Neural-network predictions for real and hypothetical materials (not first-principles results)

Within ML-r2SCAN meta-GGA, GaMg in contact with amorphous Al2O3 (remark: a learned potential made the glass) is found to have an unrelaxed work of adhesion of 1.56 J m⁻².

largely disordered IrTi in contact with amorphous Al2O3 was studied in ML-r2SCAN meta-GGA (remark: a learned potential made the glass), where its unrelaxed work of adhesion equals 3.75 J m⁻².

Within ML-r2SCAN meta-GGA, IrNb in contact with amorphous HfSiO4 (remark: a learned potential made the glass) is found to have an unrelaxed work of adhesion of 2.04 J m⁻².

crystalline Hf3Ti in contact with amorphous ZrO2 was studied in ML-r2SCAN meta-GGA (remark: a learned potential made the glass), where its unrelaxed work of adhesion equals 4.71 J m⁻².

Within ML-r2SCAN meta-GGA, Sc3Os on amorphous ZrO2 with 7 O/nm² between them (remark: a learned potential made the glass) is found to have an unrelaxed work of adhesion of 3.92 J m⁻².

Ag3Sn on amorphous HfO2 was studied in ML-r2SCAN meta-GGA (remark: a learned potential made the glass), where its unrelaxed work of adhesion equals 0.49 J m⁻².

Pt3Ba in contact with amorphous HfO2, interfacial oxygen 2 nm⁻² was studied in ML-r2SCAN meta-GGA (remark: a learned potential made the glass), where its unrelaxed work of adhesion equals 2.24 J m⁻².

Within ML-r2SCAN meta-GGA, largely disordered Zr3Ti in contact with amorphous ZrO2, interfacial oxygen 2 nm⁻² (remark: a learned potential made the glass) is found to have an unrelaxed work of adhesion of 4.38 J m⁻².

Within ML-r2SCAN meta-GGA, crystalline Zr3Mo on amorphous Al2O3 (remark: a learned potential made the glass) is found to have an unrelaxed work of adhesion of 3.84 J m⁻².

Within ML-r2SCAN meta-GGA, Sb3Mn in contact with amorphous SiO2 (remark: a learned potential made the glass) is found to have an unrelaxed work of adhesion of 0.04 J m⁻².

ZnSi in contact with amorphous HfO2 was studied in ML-r2SCAN meta-GGA (remark: a learned potential made the glass), where its unrelaxed work of adhesion equals 1.47 J m⁻².

Within ML-r2SCAN meta-GGA, Mg3Ba in contact with amorphous HfO2, interfacial oxygen 4.5 nm⁻² (remark: a learned potential made the glass) is found to have an unrelaxed work of adhesion of 2.75 J m⁻².

crystalline Ru3Rh in contact with amorphous ZrO2, interfacial oxygen 4.5 nm⁻² was studied in ML-r2SCAN meta-GGA (remark: a learned potential made the glass), where its unrelaxed work of adhesion equals 1.83 J m⁻².

crystalline Zr3ScC4 in contact with amorphous HfO2 was studied in ML-r2SCAN meta-GGA (remark: a learned potential made the glass), where its unrelaxed work of adhesion equals 3.59 J m⁻².

TaSc in contact with amorphous Al2O3 was studied in ML-r2SCAN meta-GGA (remark: a learned potential made the glass), where its unrelaxed work of adhesion equals 4.06 J m⁻².

Within ML-r2SCAN meta-GGA, crystalline TiCuC2 on amorphous HfO2 (remark: a learned potential made the glass) is found to have an unrelaxed work of adhesion of 2.20 J m⁻².